Estimates for ideal, clean interfaces

film of tantalum carbide (100) (Fm-3m) on ZnO₂H₂(001) (P2₁2₁2₁)
functional: estimated r²SCAN+rVV10
remark: this method failed a lab check: work of separation
work of separation: 1.2 J/m²